Estimated by a model fitted to DFT

With estimated r2SCAN+rVV10, we obtain for Cr(110) on polar orthorhombic hafnia-structured HfO<sub>2</sub>(210) (remark: this method failed a lab check: a work of adhesion's change between two substrates) a work of separation of 1.74 J/m2.